# Surrogate-model predictions for real and hypothetical materials (not simulated directly)

When a Ge_As center in RuTaAs [F-43m] (in the growth limit that most favours this defect) is calculated with ML-r2SCAN with HSE06 band edges (remark: further charges may be stable), the defect formation enthalpy with the Fermi energy at midgap is 0.35 eV.
When the cubic CuBr(110)/cubic Ba₂MgWO₆(110) interface is calculated with ML-r2SCAN+rVV10 with HSE06 band edges, the valence band offset (CuBr relative to Ba₂MgWO₆) is 2.25 eV.
We ran ML-r2SCAN meta-GGA on barium silicon lanthanum oxide glass (Ba₀.₆₂Si₀.₂₇La₀.₁₁O₁.₃₂₅) (remark: a learned potential made the glass) and found that its zero-frequency dielectric constant is 15.1.
When AlS₂Ge [I-42d] is calculated with ML-HSE06 hybrid DFT, the estimated band gap Eg is 0.00 eV.